Values estimated by a neural network (not first-principles results).

With ML-DFT-r2SCAN, we obtain for scheelite ErVO₄ (at T = 300 K) a κ_lat without phonon-isotope scattering of 7 W/(m K).
With ML-DFT-r2SCAN, we obtain for Li₄BiSc₃S₈ (No. 166) an isotopically pure average lattice thermal conductivity at room temperature (r2SCAN, BTE) of 2.1 W/(m K).
With ML-DFT-r2SCAN, we obtain for Ba₂Sc₂Se₅ (No. 2) an isotopically pure average lattice thermal conductivity at room temperature (r2SCAN, BTE) of 1.1 W/(m K).
With ML-r2SCAN+rVV10, we obtain for AlSbSe₄ (No. 23) (at T = 300 K) a κ_lat without phonon-isotope scattering of 2.1 W/(m K).
Calculations on TlMn₂GeSe₂S₂ (No. 5) (at T = 300 K) with ML-r2SCAN+rVV10 yield a κ_lat without phonon-isotope scattering of 0.5 W/(m K).
With ML-DFT-r2SCAN, we obtain for Rb₂U₂O₇ (No. 12) (at T = 300 K) a κ_lat without phonon-isotope scattering of 1.7 W/(m K).
Calculations on AlO(OH) (Cm) (temperature: 300) with ML-DFT-r2SCAN yield an isotopically pure average lattice thermal conductivity at room temperature (r2SCAN, BTE) of 32 W/(m K).
Calculations on KVO₃ (No. 57) with ML-r2SCAN+rVV10 yield an isotopically pure average lattice thermal conductivity at room temperature (r2SCAN, BTE) of 1.4 W/(m K).
With ML-r2SCAN+rVV10, we obtain for SrInGeF (No. 11) (at T = 300 K) a κ_lat without phonon-isotope scattering of 2.5 W/(m K).
With ML-DFT-r2SCAN, we obtain for Ra3Mo2O9 (R-3c) (at 300 K) a κ_lat without phonon-isotope scattering of 1.1 W/(m K).
With ML-r2SCAN+rVV10, we obtain for MnAs₂Te₂ (No. 156) (temperature: 300) an isotopically pure average lattice thermal conductivity at room temperature (r2SCAN, BTE) of 3.1 W/(m K).
Calculations on Ag₃Ge₁₆IF₃₇ (No. 8) (at T = 300 K) with ML-r2SCAN+U yield a κ_lat without phonon-isotope scattering of 0.5 W/(m K).